an ML model of a learned potential gives amorphous Si53Y27Al20 oxide a mass density (ρ) of 3.2 g/cm³.
ML-DFT-r2SCAN predicts that RuGa on AlGaN2(10-10) has an interface energy E<sub>int</sub> of 1.9 J m-2.
ML-DFT-r2SCAN predicts that CdMnS<sub>2</sub> in Pna2<sub>1</sub> (temp. 300 K) has a lattice thermal conductivity without isotope scattering of 8 W/m-K.
ML-r2SCAN with HSE06's shift predicts that a-Si–Te–Se (27 at.% Si, 27 at.% Te and 46 at.% Se) (remark: a learned potential made the glass; this method failed a lab check) has a predicted Tauc band gap of 1.5 eV.
ML-DFT-r2SCAN gives the (210) face of CrH<sub>2</sub>Mn<sub>3</sub>O<sub>8</sub> in P222<sub>1</sub> an E<sub>vac</sub> − E<sub>VBM</sub> of 5.9 eV.
ML-r2SCAN+rVV10 predicts that a-SiAlCaZrO<sub>x</sub> (Si:Al:Ca:Zr = 33:28:26:13) (remark: a learned potential made the glass) has a Young's modulus E of 88 GPa.
an ML model of a dielectric-dependent hybrid + SOC gives Sr<sub>0.5</sub>Ca<sub>0.5</sub>SnO<sub>3</sub>/Ba<sub>0.5</sub>Pb<sub>0.5</sub>Sn<sub>0.25</sub>Ti<sub>0.75</sub>O<sub>3</sub> on AgTaO<sub>3</sub>(001) (remark: this method failed a lab check) a valence band offset ΔE<sub>v</sub> (positive if lower in Ba<sub>0.5</sub>Pb<sub>0.5</sub>Sn<sub>0.25</sub>Ti<sub>0.75</sub>O<sub>3</sub>) of -1.5 eV.
ML-DFT-r2SCAN gives the (0001) face of Be<sub>3</sub>Nb in R-3m a surface energy σ of 2.8 J m-2.
ML-r2SCAN+rVV10 predicts that Pr(0001) (P6<sub>3</sub>/mmc) deposited on Cu<sub>2</sub>CdSiTe<sub>4</sub>(001) (I-42m) (remark: this method failed a lab check) has a separation work of 2.2 J m-2.
ML-DFT-r2SCAN predicts that Al<sub>2</sub>LuO<sub>6</sub>Y in P-3m1 has an electronic part of the relative permittivity (ε<sub>el</sub>) of 3.7.
ML-DFT-r2SCAN gives Ca<sub>5</sub>Cu in P4/mmm an electron-phonon resistivity at 300 K of 16 μΩ-cm.
ML-vdW-DF3-opt2 gives B<sub>2</sub>Te in R-3m a predicted bandgap of 0.4 eV.